Estimated by a model fitted to DFT

## lithium telluride (110) [Fm-3m] on top of potassium zinc fluoride (110) [Pm-3m]
surrogate r2SCAN+rVV10 results
work of separation: 0.77 J/m²

## magnesium antimonide (10-11) [P-3m1] on top of gallium germanium telluride (0001) [R-3m]
surrogate r2SCAN+rVV10 results
work of separation: 0.25 J/m²